(101)-oriented Ba2Sc2B4O11 surface (C2/c, monoclinic), from the bulk band edges | ML-r²SCAN | ionization energy 6.1 eV
(110)-oriented SnCrCuS4 surface (Imma, orthorhombic), from the bulk band edges | ML-r²SCAN | ionization energy 5.6 eV
K3V2H2O5 (Immm), (101) surface, from the bulk band edges | ML-HSE06 | ionization energy 3.3 eV
(11-1)-oriented Ga3YO6 surface (P2/c, monoclinic), from the bulk band edges | ML-r²SCAN | ionization energy 7.4 eV